Within ML-r²SCAN, Y6Fe5Sn (Cmmm) is found to have a product of resistivity and electron mean free path along the least favourable axis of 29.5 ×10⁻¹⁶ Ω m².
AcZnSbO (P4/nmm, tetragonal) was studied in ML-r²SCAN, where its electron-polaron binding energy Eb equals 21 meV.
Sn3Ni4Li (Pmma) was studied in ML-r²SCAN, where its volume per atom equals 14.9 Å³ per atom.
ordered CdSn0.75Ge0.25AsP (C2/c, monoclinic) was studied in ML-r²SCAN, where its phonon free energy Fph(200 K) equals 3.7 meV/atom.
Y4CuSb2O12 (C2/m, monoclinic) was studied in ML-r²SCAN, where its estimated band-gap energy (incl. SOC) equals 1.38 eV.
Mg8PtSn2 (Immm) was studied in ML-r²SCAN, where its abs. cross section per particle volume (small sphere in water, 700–1350 nm) equals 3.62 μm²/μm³.
amorphous 63.9SiO2–25.2P2O5–10.9Ta2O5 (mol%) was studied in ML-r2SCAN+rVV10 (remark: a learned potential made the glass), where its cation coordination number (mean) equals 4.29.
Ca5(PO4)3Cl (P63/m, hexagonal) (at 300 K) was studied in ML-r²SCAN, where its wavenumber below which vibrational modes carry 90% of the heat current equals 230 cm^-1.